Machine-learning estimates, not calculations

ML-predicted r²SCAN+rVV10 gives Pm-3m AuZn(110) on F-43m Li2AgSb(110) (remark: this method failed a lab check: work of separation) a work of separation (WoS) of 1.69 J m-2.

ML-predicted r²SCAN+rVV10 gives a film of Pd$_3$S(001) on ZrB$_2$(0001) a work of separation (WoS) of 4.55 J m-2.

ML-predicted r²SCAN+rVV10 predicts that R-3c Ti2O3(01-12) on P-3m1 SiTe2(01-11) has a work of separation (WoS) of 0.99 J m-2.

ML-predicted r²SCAN+rVV10 predicts that a film of Rh(111) on Ta$_3$N$_5$(001) (remark: this method failed a lab check: work of separation) has a work of separation (WoS) of 2.48 J m-2.